Estimated by a model fitted to DFT

Calculations on N on O's site next to N on O's site in monoclinic HfO2 [P21/c] with ML-predicted DFT-HSE06 (remark: shallow levels aren't counted) yield a transition level above valence band (+1/-2) of 2.59 eV.